Machine-learning estimates for known or invented materials

formula; space group; system; theory; remark; result
V3OsB7; Cmcm; -; ML-r2SCAN; -; 66 component of the elastic stiffness tensor in Voigt notation 223.6 GPa
monoclinic Sr3SeO6; Cc; -; ML-r2SCAN; -; maximum IR mode intensity 738 km/mol
monoclinic HgAg2GeSe4; Pc; Au at the Ge position, under the most favorable growth conditions for the defect; ML-r2SCAN with HSE06 band edges; further charges may be stable; defect formation energy of the +1 charge state for EF at the valence band edge 1.16 eV
tetragonal Al2CuIr2VTi2; P-4m2; -; ML-r2SCAN; -; 33 component of the elastic stiffness tensor in Voigt notation 270 GPa